YAgS2 (P3) / ML-r2SCAN / CBM effective mass 0.7 m_e
monoclinic NiZr<sub>5</sub>(010) slab (Cm) / ML-r2SCAN / surface energy γ 1.7 J/m2
orthorhombic Bi<sub>2</sub>Cr<sub>3</sub>TlO<sub>9</sub> (Pnma) / ML-r²SCAN+U, with HSE06's ε∞ / total (electronic + ionic) dielectric constant 37
orthorhombic TiGe (Cmcm) / ML-r2SCAN / incompressibility 132 GPa
crystalline MoW gate electrode on a-ZrO<sub>2</sub>, interfacial oxygen 7 nm⁻² / ML-r2SCAN (remark: a learned potential made the glass) / rigid work of separation 2.8 J/m2
orthorhombic Al<sub>2</sub>NbInO<sub>6</sub> (Pmn2<sub>1</sub>) / ML-HSE06 / electronic contribution to the dielectric constant 4.2
amorphous Bi80Cu20 oxide / ML-r²SCAN+rVV10 (remark: a learned potential made the glass) / mass per unit volume 8.0 g/cm^3
Ti<sub>4</sub>O<sub>5</sub> (100) on a TiPtGe (110) substrate / ML-r²SCAN+rVV10 with HSE06 band edges (remark: this method failed a lab check) / Schottky barrier height for electrons 1.0 eV
tetragonal ZrZn<sub>2</sub>O<sub>4</sub> (P4<sub>1</sub>22), Zn vacancy (V<sub>Zn</sub>) diffusion, ion charge: 2, path: the easiest / ML-HSE06 on a learned potential's paths / E<sub>mig</sub> 0.3 eV
Nb5Sn3Sb15S4 (P2/c) / ML-r²SCAN+rVV10 / plasma frequency 1.8 eV
orthorhombic Sn<sub>2</sub>LaBa (Cmcm), neutral Sn vacancy, tin chemical potential at its upper limit / ML-r2SCAN / energy of formation 1.9 eV
Fe2UO6 (P-31m) / ML-HSE06 / electronic contribution to the dielectric constant 6.1
MgHg (Pm-3m) / ML-PBEsol / incompressibility 58 GPa
amorphous SiCaAlO<sub>x</sub>N<sub>y</sub> (Si:Ca:Al = 58:34:8, O:N = 73:27) / ML-r2SCAN (remark: a learned potential made the glass) / static dielectric constant 9
Bi<sub>2</sub>Se<sub>3</sub> monolayer supported on ZrN (100) / ML-r²SCAN+rVV10 with HSE06 band edges (remark: this method failed a lab check) / Schottky barrier height for electrons -0.9 eV
Ba3InN (Pm-3m) / ML-PBEsol / electrical resistivity at 300 K 112 micro-ohm cm
orthorhombic Ba<sub>2</sub>NH<sub>2</sub>F<sub>3</sub> (P222<sub>1</sub>) / ML-HSEsol / predicted band gap 5.5 eV
amorphous B88Sc12 oxynitride with 60% N / ML-r²SCAN+rVV10 (remark: a learned potential made the glass) / formation energy per atom -1.6 eV atom⁻¹
double perovskite ReBa<sub>2</sub>NaO<sub>6</sub> / ML-r2SCAN / total (electronic + ionic) dielectric constant 20
Ti2In5 on Si(001), with segregated Mg / ML-r2SCAN / interface energy 0.9 J/m2
EuZr6U3WO24 (Pmm2) / ML-r2SCAN (remark: without LO-TO splitting) / maximum zone-center phonon frequency (no LO-TO splitting) 780 1/cm
La0.5Bi0.5Al0.25Sc0.75O3/La0.5Bi0.5GaO3 on Na0.5Ag0.5SbO3(001) / an ML model of a dielectric-dependent hybrid with spin–orbit coupling (remark: this method failed a lab check) / conduction band offset E<sub>c</sub>(La<sub>0.5</sub>Bi<sub>0.5</sub>GaO<sub>3</sub>) − E<sub>c</sub>(La<sub>0.5</sub>Bi<sub>0.5</sub>Al<sub>0.25</sub>Sc<sub>0.75</sub>O<sub>3</sub>) 0.3 eV
Ta4MnC2P (P-6m2) / ML-r2SCAN / plasma frequency 2.9 eV
amorphous La<sub>0.54</sub>Te<sub>0.27</sub>Ga<sub>0.14</sub>Ti<sub>0.05</sub>O<sub>1.66</sub> / ML-r²SCAN with HSE06's shift (remark: a learned potential made the glass; this method failed a lab check) / predicted Tauc optical gap 3.9 eV